# ML estimates for real and hypothetical materials (not calculations)

When La2Ag3Au2 [C2/m] is calculated with ML-DFT (r2SCAN), the stiffness matrix element C13 is 59 GPa.

We ran ML-DFT (r2SCAN) on monoclinic ThNb3HgN5 [P2/m] and found that its stiffness matrix element C13 is 105 GPa.

When tetragonal Ba2Pt5Si [I4mm] is calculated with ML-DFT (r2SCAN), the stiffness matrix element C13 is 73 GPa.

When Fe4Co4Si3SnAs [Fmm2] is calculated with ML-DFT (r2SCAN), the stiffness matrix element C13 is 116 GPa.